Task: estimate the ML-r2SCAN+rVV10 with HSE06 band edges result for R3̄m Ba₂PCl(101̄4) contacted by Pm3̄m ScPd₃(100) (remark: this method failed a lab check).
Answer: electron barrier 0.47 eV

Q: What does ML-r2SCAN+rVV10 give for Zn(0001) on In2O3(0001) (corundum structure) (remark: this method failed a lab check)?
A: The work of separation is 1.13 J/m².

Q: What does ML-r²SCAN give for CaSiF6 in Pbcm?
A: The electronic permittivity by r2SCAN is 1.95.

Q: What does ML-r2SCAN+D3 give for Ga₁₇Te₈₃ glass (remark: a learned potential made the glass)?
A: The predicted gap without tail states is 0.90 eV.

Task: estimate the ML-r2SCAN+U result for BaYCrO4 in Pnma.
Answer: hole mass 8.1 m_e

Q: What does ML-r2SCAN+rVV10 give for amorphous Al55Ga17As17In11 oxide (remark: a learned potential made the glass)?
A: The density is 4.26 g/cm³.

Q: What does ML-r²SCAN give for LaAg2Zn2 in I4/mmm?
A: The plasma frequency is 5.44 eV.

Q: What does ML-r2SCAN+rVV10 give for bilayer BaCNSeCl(H2O) (remark: this method failed a lab check)?
A: The work of separation is 0.518 J/m².